Surrogate-model predictions

| compound | functional | remark | work of separation [J/m²] |
|---|---|---|---|
| tetragonal CuMnAs(001)/cubic YMg(100) interface | ML-r²SCAN+rVV10 | - | 2.94 |
| I4/mcm Ni2B(101) on P42/mnm SnO2(100) | ML-r²SCAN+rVV10 | this method failed a lab check: work of separation | 2.08 |
| cubic Pb(100)/cubic MgSc2S4(100) interface | ML-r²SCAN+rVV10 | this method failed a lab check: work of separation | 0.51 |
| Ce(001) on BaO-terminated BaTiO3(001) | ML-r²SCAN+rVV10 | this method failed a lab check: a work of adhesion's change between two substrates | 1.08 |